a film of LaCd(110) on K2HgO2(001) was studied in ML-r2SCAN+rVV10 with HSE06 band edges (remark: this method failed a lab check), where its electron barrier equals 0.72 eV.

Within ML-r²SCAN, the Ni2Sr2O5 (1 1 0) surface (Pbam) is found to have a work function of 4.31 eV.

bilayer GaOCl was studied in ML-r2SCAN+rVV10 (remark: this method failed a lab check), where its work of separation equals 0.213 J/m².

amorphous La54Hf40Ta6 oxide was studied in ML-r2SCAN+rVV10 (remark: a learned potential made the glass), where its formation energy equals -3.72 eV/atom.

Within ML-r²SCAN, the (10-2) surface of Li5ZrAs3 (P21/c) is found to have a surface energy of 0.50 J/m².

amorphous Fe oxynitride with 77% N was studied in ML-r2SCAN+rVV10 (remark: a learned potential made the glass), where its formation energy equals -0.34 eV/atom.

Cd2Ni7Ge2P8Pt7 (Pmma) was studied in ML-r²SCAN, where its plasma frequency equals 3.16 eV.

a PdS(110)/Ag3Sn(001) junction was studied in ML-r2SCAN+rVV10 (remark: this method failed a lab check), where its work of separation equals 1.33 J/m².

Within ML-r²SCAN, the (001) surface of TmScTa4Fe18 (I-4m2) is found to have a surface energy of 2.35 J/m².

A dilute Au solute in palladium (P63/mmc) was studied in ML-r²SCAN, where its heat of solution from its element equals -0.09 eV.

amorphous Si53B47 oxynitride with 20% N was studied in ML-r2SCAN+rVV10 (remark: a learned potential made the glass), where its density equals 2.14 g/cm³.

Within ML-r2SCAN+rVV10 with HSE06 band edges, 1L-α-In2Se3 (tetrahedral In down) in contact with IrTe2 (remark: this method failed a lab check) is found to have an electron barrier of 0.96 eV.

an a-SiO1.22N0.52 gate dielectric on InP was studied in ML-r2SCAN with hybrid band edges (remark: a learned potential made the glass; this method failed a lab check), where its electron barrier equals 3.88 eV.

Within ML-r²SCAN, Rh solute in Cu at 500 K is found to have a free energy of segregation to grain boundaries of -0.13 eV.

Within ML-r2SCAN+rVV10 with HSE06 band edges, the CsS(010)/YOF(0001) interface, fit 3 is found to have a valence offset (film less substrate) of 3.00 eV.

Within ML-r²SCAN, a dilute Y solute in tantalum (P63/mmc) is found to have a heat of solution from its element of 1.81 eV.

Within ML-r2SCAN+U+rVV10, AlCd3Br7 (R-3) is found to have a formation energy of -0.96 eV per atom.

melt-quenched amorphous Si0.78B0.22O1.108N0.521 was studied in ML-r2SCAN+rVV10 (remark: a learned potential made the glass), where its density equals 2.37 g/cm³.

Within ML-r²SCAN, the Si6Rh (10-17) surface (R-3m) is found to have a surface energy of 1.22 J/m².

Within ML-r2SCAN+rVV10, the ZnCaSe2 (11-20) surface (R3m) (from the bulk band edges) is found to have an ionization energy of 5.02 eV.

melt-quenched amorphous (Al2O3)0.96(Ga2O3)0.04 was studied in ML-r2SCAN+rVV10 (remark: a learned potential made the glass), where its density equals 3.27 g/cm³.

Within ML-r²SCAN, the (130) surface of Ca3GeF2 (Cmcm) is found to have a surface energy of 0.68 J/m².

Within ML-r2SCAN+rVV10, melt-quenched amorphous (Ta2O5)0.389(TiO2)0.542(HfO2)0.069 (remark: a learned potential made the glass) is found to have a density of 6.50 g/cm³.

PdIr3La8Te4 (R-3m) was studied in ML-r2SCAN+rVV10, quasi-harmonic to first order, where its mean linear thermal expansion at 300 K by r2SCAN equals 10.4 10⁻⁶/K.

crystalline W3MoN4 on amorphous HfSiO4 with 2 O/nm² between them was studied in ML-r²SCAN (remark: a learned potential made the glass), where its unrelaxed work of separation equals 1.81 J/m².

1L-HfS2 in contact with Ir(100) was studied in ML-r2SCAN+rVV10, where its unrelaxed work of separation equals 2.03 J/m².

Within ML-HSE06, ZnRb2GeSe4 (C2/c) is found to have a predicted band gap of 2.37 eV.

the Sr2Sn(001)/Sr3Ti2O7(001) interface was studied in ML-r2SCAN+rVV10 with HSE06 band edges, where its valence offset (film less substrate) equals 3.44 eV.

Within ML-r²SCAN, Nb2In2SrO6 (P4/mmm) is found to have a bulk modulus of 104 GPa.

Within ML-r²SCAN, a film of LuSi on Ge(100) is found to have an interface energy of 0.31 J/m².

the CdTe/Hg0.3125Cd0.6875S0.0625Te0.9375 interface (substrate: CdTe(001)) was studied in ML-HSE06 with spin–orbit coupling (remark: this method failed a lab check), where its hole barrier from the first layer into the second equals -0.16 eV.

MoGaO3 (R3m) was studied in ML-r2SCAN+U, where its bulk modulus equals 190 GPa.